Machine-learning estimates, not calculations

| crystal | symmetry | system | method | result |
|---|---|---|---|---|
| AlAs | - | complex formed by F at an interstitial site and the Al vacancy (F_i–V_Al) | ML-predicted HSE06 hybrid DFT | binding energy (positive if they attract) (v_Al(0) + F_i(-1) → v_Al–F_i(-1)) 1.1 eV |
| 4H-SiC | - | complex formed by Cr at an interstitial site and N incorporated on the C sublattice (Cr_i–N_C) | surrogate HSE06 hybrid DFT | binding energy (positive if they attract) (N_C(+1) + Cr_i(-1) → N_C–Cr_i(0)) 1.09 eV |
| monoclinic InGaZnO4 | #10 | complex formed by the In vacancy and Y incorporated on the Ga sublattice (V_In–Y_Ga), ordered alloy structure | ML-HSE06 hybrid DFT | binding energy (positive if they attract) (Y_Ga(0) + v_In(-3) → Y_Ga–v_In(-3)) 0.29 eV |
| α-Al2O3 | - | complex formed by Cu at an interstitial site and B incorporated on the Al sublattice (Cu_i–B_Al) | ML-HSE06 hybrid DFT | binding energy (positive if they attract) (Fermi level at mid-gap) 0.94 eV |
| anatase TiO2 | #141 | complex formed by Mn incorporated on the Ti sublattice and Al incorporated on the Ti sublattice (Mn_Ti–Al_Ti) | surrogate HSE06 hybrid DFT | binding energy (positive if they attract) (Fermi level at the host's own trapped hole's level) 0.09 eV |
| GaN | - | complex formed by Cl at an interstitial site and Ca incorporated on the Ga sublattice (Cl_i–Ca_Ga) | ML-estimated HSE06 hybrid DFT | binding energy (positive if they attract) (Ca_Ga(-1) + Cl_i(+1) → Ca_Ga–Cl_i(0)) 1.01 eV |
| o-HfO2 | #29 | complex formed by Fe at an interstitial site and C at an interstitial site (Fe_i–C_i) | surrogate HSE06 hybrid DFT | binding energy (positive if they attract) (Fermi level at mid-gap) 0.29 eV |
| rutile GeO2 | #136 | complex formed by the Ge vacancy and Zr incorporated on the Ge sublattice (V_Ge–Zr_Ge) | ML-estimated HSE06 hybrid DFT | binding energy (positive if they attract) (Zr_Ge(0) + v_Ge(-1) → Zr_Ge–v_Ge(-1)) 0.84 eV |
| diamond (C) | - | complex formed by O at an interstitial site and Ge at a substitutional site (O_i–Ge_C) | ML-estimated HSE06 hybrid DFT | binding energy (positive if they attract) (Ge_C(0) + O_i(0) → Ge_C–O_i(0)) 0.03 eV |
| AlN | - | complex formed by Cr at an interstitial site and Te incorporated on the N sublattice (Cr_i–Te_N) | ML-HSE06 hybrid DFT | binding energy (positive if they attract) (Te_N(0) + Cr_i(-1) → Te_N–Cr_i(-1)) 1.32 eV |
| wurtzite BeO | - | complex formed by H at an interstitial site and La incorporated on the Be sublattice (H_i–La_Be) | estimated HSE06 hybrid DFT | binding energy (positive if they attract) (between neutral defects) 5.16 eV |
| zinc-blende Si0.5Ge0.5 | #216 | complex formed by F at an interstitial site and Se incorporated on the Si sublattice (F_i–Se_Si), ordered alloy structure | ML-HSE06 hybrid DFT | binding energy (positive if they attract) (Fermi level at mid-gap) 0.83 eV |
| cubic Y2O3 | - | complex formed by Zn incorporated on the Y sublattice and Cd incorporated on the Y sublattice (Zn_Y–Cd_Y) | ML-estimated HSE06 hybrid DFT | binding energy (positive if they attract) (Cd_Y(-1) + Zn_Y(-3) → Cd_Y–Zn_Y(-4)) -0.46 eV |
| h-BN | #194 | complex formed by F incorporated on the N sublattice and Al incorporated on the B sublattice (F_N–Al_B) | ML-HSE06 hybrid DFT | binding energy (positive if they attract) (Al_B(0) + F_N(+2) → Al_B–F_N(+2)) 1.43 eV |
| Si | - | complex formed by Cr at an interstitial site and Te at a substitutional site (Cr_i–Te_Si) | surrogate HSE06 hybrid DFT | binding energy (positive if they attract) (Te_Si(+1) + Cr_i(+1) → Te_Si–Cr_i(+2)) 0.17 eV |
| 2H-WS2 | - | complex formed by Ta incorporated on the W sublattice and Ca incorporated on the W sublattice (Ta_W–Ca_W) | ML-predicted HSE06 hybrid DFT | binding energy (positive if they attract) (between neutral defects) 0.5 eV |
| monoclinic ZrO2 | P21/c | Si on Zr's site next to interstitial Fe | ML-estimated HSE06 hybrid DFT | binding energy (positive if they attract) (between neutral defects) 0.98 eV |
| GaAs | - | complex formed by Sn incorporated on the Ga sublattice and an As-on-Ga antisite defect (Sn_Ga–As_Ga) | ML-predicted HSE06 hybrid DFT | binding energy (positive if they attract) (between neutral defects) 0.11 eV |
| beta-Ga2O3 | - | complex formed by Sn incorporated on the Ga sublattice and an O-on-Ga antisite defect (Sn_Ga–O_Ga) | ML-HSE06 hybrid DFT | binding energy (positive if they attract) (Fermi level at mid-gap) -0.02 eV |
| ZnO | - | complex formed by Sb incorporated on the Zn sublattice and Na incorporated on the Zn sublattice (Sb_Zn–Na_Zn) | ML-HSE06 hybrid DFT | binding energy (positive if they attract) (Fermi level at mid-gap) 1.41 eV |
| hexagonal La2O3 | #164 | complex formed by Ca incorporated on the La sublattice and As incorporated on the La sublattice (Ca_La–As_La) | ML-HSE06 hybrid DFT | binding energy (positive if they attract) (Fermi level at the conduction band's bottom) -0.28 eV |
| zinc-blende GaP | F-43m | Mg on Ga's site next to Ta on Ga's site | ML-estimated HSE06 hybrid DFT | binding energy (positive if they attract) (between neutral defects) 1.75 eV |
| cubic CeO2 | - | Ge on Ce's site next to interstitial Li | ML-HSE06 hybrid DFT | binding energy (positive if they attract) (Ge_Ce(0) + Li_i(+1) → Ge_Ce–Li_i(+1)) 0.57 eV |
| CuAu-I ordered InGaAs2 | P-4m2 | N on As's site next to Y on Ga's site, an ordered alloy | ML-predicted HSE06 hybrid DFT | binding energy (positive if they attract) (Fermi level at mid-gap) 0.65 eV |
| InP | - | complex formed by Se incorporated on the P sublattice and Ba incorporated on the In sublattice (Se_P–Ba_In) | ML-HSE06 hybrid DFT | binding energy (positive if they attract) (Ba_In(-1) + Se_P(+1) → Ba_In–Se_P(0)) 0.54 eV |
| tetragonal ZrSiO4 | #141 | complex formed by Cr at an interstitial site and As incorporated on the Si sublattice (Cr_i–As_Si) | estimated HSE06 hybrid DFT | binding energy (positive if they attract) (As_Si(+1) + Cr_i(+2) → As_Si–Cr_i(+3)) -0.69 eV |
| Ge | - | complex formed by Cu at an interstitial site and As at a substitutional site (Cu_i–As_Ge) | ML-HSE06 hybrid DFT | binding energy (positive if they attract) (As_Ge(+1) + Cu_i(+1) + 2 e⁻ → As_Ge–Cu_i(0)) 0.1 eV |
| zinc-blende ZnS | #216 | complex formed by Cl at an interstitial site and Cl incorporated on the S sublattice (Cl_i–Cl_S) | surrogate HSE06 hybrid DFT | binding energy (positive if they attract) (between neutral defects) 3.11 eV |
| orthorhombic Si2N2O | #36 | complex formed by Ta incorporated on the Si sublattice and F incorporated on the O sublattice (Ta_Si–F_O) | surrogate HSE06 hybrid DFT | binding energy (positive if they attract) (between neutral defects) 3.35 eV |
| quartz (SiO2) | #154 | complex formed by Na at an interstitial site and Cu at an interstitial site (Na_i–Cu_i) | ML-HSE06 hybrid DFT | binding energy (positive if they attract) (between neutral defects) 3.96 eV |
| tetragonal rutile SnO2 | - | complex formed by Co at an interstitial site and C incorporated on the Sn sublattice (Co_i–C_Sn) | surrogate HSE06 hybrid DFT | binding energy (positive if they attract) (between neutral defects) 1.54 eV |
| MgO | - | complex formed by Cu incorporated on the Mg sublattice and C incorporated on the O sublattice (Cu_Mg–C_O) | estimated HSE06 hybrid DFT | binding energy (positive if they attract) (C_O(+1) + Cu_Mg(0) → C_O–Cu_Mg(+1)) 1.87 eV |